Machine-learning estimates, not calculations

We ran ML-predicted r2SCAN+rVV10 on fluorite-type NiSi2(111) covered by cubic TmAu(111) and found that its separation work is 2.67 J/m².
We ran ML-predicted r2SCAN+rVV10 on P4/mmm PdHg(101) on P63mc AlN(10-10) (remark: this method failed a lab check: work of separation) and found that its separation work is 1.79 J/m².
We ran ML-predicted r2SCAN+rVV10 on tetragonal InGaAs2(001) [zincblende (100)] covered by cubic PbS(110) and found that its separation work is 0.75 J/m².
When Fm-3m ScAs(100) on Pmmn Ag3Sn(001) is calculated with ML-predicted r2SCAN+rVV10, the separation work is 0.92 J/m².